Approximate values from a learned model (not first-principles results).

Calculations on the (10-11) facet of hexagonal CaPd4Al6 in #187 with ML-r2SCAN yield a γ_surf of 1.35 J/m².
With ML-r2SCAN, we obtain for the (110) facet of tetragonal HgCdO2 in #122 a γ_surf of 0.57 J/m².